Machine-learning estimates, not calculations

Cmc21 WP2(010) on P42/mbc SeO2(100)
functional: estimated r2SCAN+rVV10
remark: this method failed a lab check: work of separation
work of separation W_sep: 0.6 J m-2

SrMg(111) with a Cu(100) overlayer
functional: estimated r2SCAN+rVV10
work of separation W_sep: 2.1 J m-2

TaMoN(001) with an ErMg(110) overlayer
functional: estimated r2SCAN+rVV10
work of separation W_sep: 2.4 J m-2

I41/amd Sn(101) on R-3m As(0001)
functional: estimated r2SCAN+rVV10
work of separation W_sep: 0.5 J m-2

cubic CdSe(110) with a NbB2(10-11) overlayer
functional: estimated r2SCAN+rVV10
remark: this method failed a lab check: work of separation
work of separation W_sep: 0.9 J m-2

BaS3(001) with an InBi(001) overlayer
functional: estimated r2SCAN+rVV10
remark: this method failed a lab check: work of separation
work of separation W_sep: 0.4 J m-2

I4/mcm Fe2B(001) on P63/mmc Ho(0001)
functional: estimated r2SCAN+rVV10
work of separation W_sep: 4 J m-2

Cmcm ZrSi2(010) on I-42d CuAlTe2(001)
functional: estimated r2SCAN+rVV10
remark: this method failed a lab check: work of separation
work of separation W_sep: 1.6 J m-2

P63/mmc NiSb(10-11) on Fm-3m KF(100)
functional: estimated r2SCAN+rVV10
remark: this method failed a lab check: work of separation
work of separation W_sep: 0.6 J m-2

BaSiO3(001) with a CuAl2(110) overlayer
functional: estimated r2SCAN+rVV10
remark: this method failed a lab check: work of separation
work of separation W_sep: 1.1 J m-2

CoAl(111) with a PdTe2(0001) overlayer
functional: estimated r2SCAN+rVV10
work of separation W_sep: 3.3 J m-2

LaOCl(001) with a Ta5B6(111) overlayer
functional: estimated r2SCAN+rVV10
remark: this method failed a lab check: work of separation
work of separation W_sep: 0.7 J m-2

YPt3(100) with a MnAl(201) overlayer
functional: estimated r2SCAN+rVV10
work of separation W_sep: 4.2 J m-2

PdCoO2(0001) with a Mg(0001) overlayer
functional: estimated r2SCAN+rVV10
work of separation W_sep: 4.7 J m-2

Li2Te(110) with an AgGaTe2(101) overlayer
functional: estimated r2SCAN+rVV10
work of separation W_sep: 0.3 J m-2

CdTe(110) with a HfRu(100) overlayer
functional: estimated r2SCAN+rVV10
remark: this method failed a lab check: work of separation
work of separation W_sep: 2.1 J m-2